These calculated values have been blurred a little, so none is exact

Compound; System; Theory; Pair binding energy (La_Hf(-1) + H_i(-1) → La_Hf–H_i(-2)) [eV]
monoclinic HfO2; lanthanum in place of one hafnium atom next to a hydrogen interstitial; approximate HSE06; 0.04